Surrogate-model predictions

estimated r²SCAN+rVV10 predicts that Te(10-10) [P3121] covered by LiRhO2(10-14) [R-3m] has a work of separation (WoS) of 0.99 J/m2.
estimated r²SCAN+rVV10 gives Nb5Ge3(110) [I4/mcm] covered by CuSe2(010) [Pnnm] a work of separation (WoS) of 3.35 J/m2.
estimated r²SCAN+rVV10 predicts that CaGa2As2(11-20) [R-3m] covered by TaN(100) [Fm-3m] (remark: this method failed a lab check: work of separation) has a work of separation (WoS) of 1.33 J/m2.
estimated r²SCAN+rVV10 gives Co2AlSi2(0001) [P-3m1] covered by Y2BiO2(101) [I4/mmm] a work of separation (WoS) of 1.61 J/m2.
estimated r²SCAN+rVV10 gives Fm-3m Fe3Si(110) on Pnma Sb2Se3(100) (remark: this method failed a lab check: work of separation) a work of separation (WoS) of 1.68 J/m2.
estimated r²SCAN+rVV10 gives the Ti-terminated 211 MAX-structured Ti2SC(0001)–Ce(111) interface (remark: this method has passed no lab check, and failed one on pairs that react) an interfacial cleavage energy of 2.9 J/m2.
estimated r²SCAN+rVV10 predicts that BaAgP(0001) [P63/mmc] covered by SnSe2(0001) [P-3m1] has a work of separation (WoS) of 0.77 J/m2.
estimated r²SCAN+rVV10 predicts that the Mo-terminated A15-structured Mo3Si(001)–CuPd(110) interface (remark: this method has passed no lab check, and failed one on pairs that react) has an interfacial cleavage energy of 3.68 J/m2.